Estimates for ideal, clean interfaces

Within ML-estimated r²SCAN+rVV10, CoSn2 (110) (I4/mcm) on top of Sr2TiO4 (001) (I4/mmm) (remark: this method failed a lab check: work of separation) is found to have a work of interfacial separation of 0.81 J/m^2.